# Output of a DFT surrogate

In0.5Ga0.5As0.9375Sb0.0625/In0.625Ga0.375As0.625P0.375 heterostructure, coherently strained to (001)-oriented InAs | ML-HSE06+SOC (remark: this method failed a lab check) | valence band lineup (In0.5Ga0.5As0.9375Sb0.0625 measured from In0.625Ga0.375As0.625P0.375) 0.1 eV
MgS0.875Te0.125/Al0.875Ga0.125As0.5625P0.4375 heterostructure, coherently strained to (001)-oriented InP | ML-HSE06+SOC (remark: this method failed a lab check) | valence band lineup (MgS0.875Te0.125 measured from Al0.875Ga0.125As0.5625P0.4375) -1.2 eV
AlSb/Hg0.5625Mg0.4375Te heterostructure, coherently strained to (001)-oriented CdTe | ML-HSE06+SOC (remark: this method failed a lab check) | valence band lineup (AlSb measured from Hg0.5625Mg0.4375Te) 0.4 eV
In0.4375Ga0.5625P/GaSb heterostructure, coherently strained to (001)-oriented GaSb | ML-HSE06+SOC (remark: this method failed a lab check) | valence band lineup (In0.4375Ga0.5625P measured from GaSb) -0.6 eV
In0.875Ga0.125As0.8125P0.1875/Al0.9375Ga0.0625As heterostructure, coherently strained to (001)-oriented InP | ML-HSE06+SOC (remark: this method failed a lab check) | valence band lineup (In0.875Ga0.125As0.8125P0.1875 measured from Al0.9375Ga0.0625As) 0.4 eV
In0.8125Ga0.1875As/Cd0.75Mg0.25S0.6875Se0.3125 heterostructure, coherently strained to (110)-oriented GaAs0.375Sb0.625 | ML-HSE06+SOC (remark: this method failed a lab check) | valence band lineup (In0.8125Ga0.1875As measured from Cd0.75Mg0.25S0.6875Se0.3125) 1.4 eV
In0.0625Al0.9375As0.8125P0.1875/MgSe heterostructure, coherently strained to (001)-oriented InP | ML-HSE06+SOC (remark: this method failed a lab check) | valence band lineup (In0.0625Al0.9375As0.8125P0.1875 measured from MgSe) 1.6 eV
In0.875Al0.125As/In0.375Al0.625As0.75P0.25 heterostructure, coherently strained to (001)-oriented In0.5Al0.5As | ML-HSE06+SOC (remark: this method failed a lab check) | valence band lineup (In0.875Al0.125As measured from In0.375Al0.625As0.75P0.25) 0.4 eV